Estimates for ideal, clean interfaces

{"compound": "cubic ScPtSb(100)/cubic RuTe₂(100)", "method": "ML-predicted r²SCAN+rVV10", "work of separation [J/m²]": 1.53}
{"compound": "TiSi₂(001) (Cmcm)/orthorhombic PdGe(101)", "method": "ML-predicted r²SCAN+rVV10", "work of separation [J/m²]": 2.4}
{"compound": "MgCu2-type HfMo₂(111)/tetragonal GeO₂(101)", "method": "ML-predicted r²SCAN+rVV10", "remark": "this method failed a lab check: work of separation", "work of separation [J/m²]": 5.34}
{"compound": "P4/mbm KAlF4(001) on P41212 SiO2(100)", "method": "ML-predicted r²SCAN+rVV10", "work of separation [J/m²]": 0.49}
{"compound": "NiAl(110) coating on rock salt-type MgO(110)", "method": "ML-predicted r²SCAN+rVV10", "remark": "this method failed a lab check: a work of adhesion's change between two substrates", "work of separation [J/m²]": 1.98}
{"compound": "CrB-type TaB(010)/B2 ThTe(111)", "method": "ML-predicted r²SCAN+rVV10", "work of separation [J/m²]": 2.91}
{"compound": "tetragonal Pt₂Si(112)/layered LiNbO₂(0001)", "method": "ML-predicted r²SCAN+rVV10", "remark": "this method failed a lab check: work of separation", "work of separation [J/m²]": 1.16}
{"compound": "R3m NiS(10-11) on Fd-3m ScNi2(111)", "method": "ML-predicted r²SCAN+rVV10", "work of separation [J/m²]": 3.57}